Estimated by a model fitted to DFT

alpha-Al2O3 (R-3c), C_Al-Li_Al complex / ML-predicted HSE06 (remark: shallow levels aren't counted) / ε(-1/-2) above the valence band maximum 5.78 eV